# Neural-network predictions for possibly hypothetical materials (not first-principles results)

TiTaFeCoAs2(001) surface (Pmm2, No. 25), from the bulk band edges / ML-HSE06 / ionization potential 4.5 eV
CdGa4P4S (R3m, No. 160), substitutional La impurity at the Cd site (La_Cd), in the growth that favours it most / ML-r²SCAN with HSE06 band edges (remark: further charges may be stable) / formation energy with Fermi level in mid gap 2.1 eV
SrMn8SiB10O24Te2(001) surface (P-1, No. 2) / ML-r²SCAN+U / surface energy 0.5 J/m²
La2LuTaO7 (Imma, No. 74) / ML-r2SCAN / static dielectric constant 36
Hf7B13As9N5 (R-3, No. 148) / ML-r2SCAN / formation energy -0.8 eV per atom
Fe7Be14Si3 (R3m, No. 160) / ML-r2SCAN / resistivity at 300 K 40 μΩ cm
amorphous 40.9Sc2O3-46.7SiO2-5.1Al2O3-7.3ZrO2 (mol%) / ML-r²SCAN+rVV10 (remark: a learned potential made the glass) / formation energy -3.5 eV/atom
ZnO(11-20)/La2Zr2O7(110) stack / ML-r²SCAN+rVV10 with HSE06 band edges / valence offset (film less substrate) 0.4 eV
Nd2W3O12 (C2/c, No. 15) / ML-r2SCAN / formation energy -2.8 eV per atom
β-Al0.5In0.25Ga1.25O3/β-Al1.25In0.5Ga0.25O3 heterostructure, (001) orientation, at the in-plane lattice constant of β-AlGaO3 / an ML model of a dielectric-dependent hybrid + spin-orbit coupling (remark: this method failed a lab check) / electron barrier from the first layer into the second 0.2 eV
a-Ga10In11Se79 / ML-r²SCAN with HSE06's shift (remark: a learned potential made the glass; this method failed a lab check) / estimated Tauc gap 1.3 eV
Ba8Sr4Zr3O18 (Cmce), temperature: 300 / ML-r2SCAN / mean lattice thermal conductivity with one isotope of each element at 300 K by the Boltzmann equation in r2SCAN 1.4 W/(m K)